| Compound | Symmetry | System | Theory | Remark | Result |
|---|---|---|---|---|---|
| Ba3Sr3Mg3Al2Ga2Au3 | P-62m | - | ML-DFT (r2SCAN) | - | intrinsic resistivity at 300 K 85 μΩ·cm |
| Ga₃CrY₃Ge₂ | Ibam | - | ML-DFT (r2SCAN) | - | formation energy from the elements -0.7 eV per atom |
| Nb₂Mg₂O₇ | Cmcm | (100)-oriented surface, from the bulk band edges | ML-DFT (r2SCAN) | - | ionisation energy 7.2 eV |
| Sr2MgSi4In3 | Pmn21 | - | ML-DFT (r2SCAN) | - | plasma frequency ωp 3.8 eV |
| BiCuBr5 | C2/c | - | ML-r2SCAN+U | - | predicted electronic band gap 1.0 eV |
| Na5SbSe | P4/mmm | (112) surface | ML-r2SCAN+rVV10 | - | surface formation energy 0.4 J m⁻² |
| HfCaSr₃O₆ | R3̄c | - | ML-DFT (r2SCAN) | - | bulk modulus K 104 GPa |
| TiNaCsS₃ | C2/c | (301̄)-oriented surface | ML-DFT (r2SCAN) | - | ionisation energy 5.0 eV |
| UTh₅N₆ | Pmm2 | neutral nitrogen vacancy defect, N-rich | ML-r2SCAN+rVV10 | - | defect formation enthalpy ΔHf 4.2 eV |
| Fe₄₄W₁₉Si₂₀B₁₇ glass (at.%) | - | - | ML-DFT (r2SCAN) | a learned potential made the glass; the modulus is about 15% above a fully relaxed glass's | Young's modulus (Y) 190 GPa |
| MnMoTi₄ | P4/mmm | - | ML-DFT (r2SCAN) | - | plasma frequency ωp 3.8 eV |
| Au₂Cu₈Ni | C2/m | - | ML-DFT (r2SCAN) | - | rigidity modulus 48 GPa |
| NaAc2SbO6 | P21/c | - | ML-HSE06 with spin-orbit coupling where it matters, averaged at 300 K, over all directions | - | average hole effective mass (HSE06) 4 m_e |
| hexagonal PtSn(101̄0) on B1 MgO(100) | - | - | ML-r2SCAN+rVV10 with HSE06 band edges | this method failed a lab check | Schottky barrier height for electrons 3.6 eV |
| MgSiAs₂ | I4̄2d | cerium incorporated on the magnesium sublattice | ML-hybrid DFT (HSE06) | further charges may be stable | E(+/0) - E_VBM 1.7 eV |
| Ti6AlInN2 | P4/mmm | - | ML-DFT (r2SCAN) | - | formation energy from the elements -1.0 eV per atom |
| Rh₃Re in contact with a-SiO₂ | - | - | ML-DFT (r2SCAN) | a learned potential made the glass; this method failed a lab check | Φm,eff 4.5 eV |
| film of cubic SnF₃(100) on β-Co(111) | - | - | ML-r2SCAN+rVV10 | this method failed a lab check | work of interfacial separation 0.9 J m⁻² |
| NiSc₂As | Cmcm | - | ML-DFT (r2SCAN) | - | plasma frequency ωp 3.0 eV |
| CoNb in contact with a-ZrO₂, with 2 O/nm² at the interface | - | - | ML-DFT (r2SCAN) | a learned potential made the glass; this method failed a lab check | Φm,eff 4.0 eV |
| LiKSe | Pnma | Ba on K's site, in the growth that favours it most | ML-r2SCAN with HSE06 band edges | further charges may be stable | formation energy ΔEf with the Fermi level at the center of the bandgap -0.3 eV |
| ZnMgTe₂ | P4̄m2 | tellurium-on-magnesium antisite | ML-r2SCAN+rVV10 with HSE06 band edges | further charges may be stable | E(0/-) - E_VBM 1.7 eV |
| Re | P6₃/mmc | dilute Ga dopant | ML-DFT (r2SCAN) | - | heat of solution with respect to the pure elemental solute 0.4 eV |
| amorphous Sb94La6 oxynitride with 9% N | - | - | ML-hybrid DFT (HSE06) | a learned potential made the glass | predicted gap with tail states 3.0 eV |
| TiO₂(101) [I4₁/amd]/rhombohedral KHoS₂(101̄4) stack | - | - | ML-r2SCAN+rVV10 with HSE06 band edges | 4f levels left out | barrier height for holes going from TiO₂ to KHoS₂ -2.5 eV |
| stack of two Cl₂AsTe₂ monolayers | - | - | ML-r2SCAN+rVV10 | this method failed a lab check | interlayer separation energy 0.27 J m⁻² |
| In₇K₅ | P4/mmm | (101)-oriented surface | ML-DFT (r2SCAN) | - | surface formation energy 0.3 J m⁻² |
| PdSn₄/β-Ga₂O₃(2̄01) Schottky junction | - | - | ML-r2SCAN with HSE06 band edges | this method failed a lab check | Schottky barrier height for electrons 0.6 eV |
| MgDyCsSe₃ | Cmcm | aluminum incorporated on the magnesium sublattice | an ML model of the study of a defect (r2SCAN, against HSE06's band edges, with one trapped carrier's self-interaction removed) | further charges may be stable | defect formation enthalpy at mid-gap EF under the growth conditions most favourable to the defect -0.3 eV |
| TaZrNdSe₆ | P312 | - | ML-PBE0 | - | high-frequency dielectric constant 10 |
| AlAsP | P3m1 | sulfur incorporated on the phosphorus sublattice, in the growth that favours it most | ML-r2SCAN with HSE06 band edges | further charges may be stable | formation energy ΔEf with the Fermi level at the center of the bandgap 0.8 eV |
| ScB₂C | R3 | neutral carbon vacancy defect, C-rich | ML-DFT (r2SCAN) | - | defect formation enthalpy ΔHf 2.0 eV |